Machine-learning estimates, not calculations

1. zinc-blende SiGe in F-43m, Be substituting for Ge as a nearest neighbour of the Ag-on-Ge substitution, an ordered alloy: ML-estimated HSE06 (remark: shallow levels aren't counted) transition level above valence band (0/-1) 0.07 eV
2. zircon-type HfSiO4, one Sn atom in place of a host Si atom adjacent to Si on the Hf sublattice: ML-predicted HSE06 binding energy for Si_Hf(-1) + Sn_Si(0) → Si_Hf–Sn_Si(-1) 0.85 eV
3. zinc-blende GaAs in F-43m, one Ba atom in place of a host Ga atom paired with Ta on the Ga sublattice at nearest-neighbour distance: surrogate HSE06 binding energy of the neutral pair 1.05 eV
4. BN in F-43m, Ag_B-Be_B pair: ML-HSE06 (remark: shallow levels aren't counted) location of ε(-1/-2) above the valence band edge 2.29 eV